Estimates, from a fitted model

Columns: ML-estimated energy gap [eV]; ML-estimated enthalpy of formation [eV per atom]; ML-estimated static dielectric constant
Pb$_{0.8}$Ge$_{0.2}$S$_{0.1}$Se$_{0.9}$, 0.54 -0.44 105
RuAs1.98P0.02, 0.81 -0.37 30.5
Eu$_{0.2}$Sr$_{0.8}$MnO$_{3}$, 1.51 -2.61 31.4
Fe$_{0.94}$Ni$_{0.06}$Se, 0.81 -0.36 15.8
PPtSn, 0.62 -0.55 27.7
RbTbSiS4, 3.57 -1.67 10.1
NiO$_{4}$Pd$_{3}$, 0.98 -0.81 12.4
V$_{0.05}$Co$_{0.95}$Cu$_{2}$O$_{3}$, 1.44 -0.98 11.8
Au$_{2}$F$_{2}$O$_{8}$SnTi$_{2}$, 2.39 -1.97 18.0
C$_{13}$H$_{5}$F$_{2}$S$_{1.92}$Se$_{0.08}$, 2.14 -0.10 4.21
BaLi$_{2}$Se$_{4}$Si, 3.21 -1.43 9.8
La$_{2}$Ga$_{0.33}$SbS$_{4.71}$Te$_{0.29}$, 1.72 -1.64 24.6
SrCd$_{2}$O$_{0.1}$N$_{1.9}$ (P$\bar{3}$m1), 1.07 -0.34 22.3
HoFe0.6Cr0.4O3, 1.89 -2.98 22.4
CuGdRbS$_{3}$, 2.04 -1.57 11.8
EuKSe$_{3}$Sm, 1.94 -2.08 11.1
CsPbBr$_{0.92}$Cl$_{2.08}$, 2.72 -1.59 26.1
I$_{2}$SSb$_{2}$Te, 1.48 -0.25 50.0
Cu$_{0.3}$Mn$_{0.7}$TbOCl$_{2}$, 3.13 -2.47 11.8
Li$_{0.1}$Ag$_{0.9}$InS$_{2}$, 1.95 -0.56 11.6
Ag$_{2}$Ho$_{2}$S$_{6}$Si, 2.66 -1.35 13.3
Nb2CdO6, 3.71 -2.58 25.4
TlGa0.03Mn0.97Te2, 0.48 -0.38 26.5
As$_{4}$Mg$_{3}$S$_{16}$Tb$_{2}$, 2.33 -0.90 10.3
BaNi2H8Os, 2.21 -0.26 12.5
Ba2GeSe3.4Te0.6, 1.83 -1.51 12.2
Cs$_{2}$In$_{3}$Se$_{6}$Tl, 2.02 -0.91 11.6
Cu$_{0.25}$Mn$_{2.75}$O$_{4}$, 1.77 -1.93 13.5
AsBa$_{3}$F$_{11}$Ga$_{4}$O$_{6}$, 5.70 -3.03 9.8
Cs$_{2}$H$_{9}$Mn, 3.37 -0.12 6.4
Mo$_{2}$OS$_{3}$, 1.86 -1.14 12.4
Tl6FeP2S7, 1.56 -0.42 21.2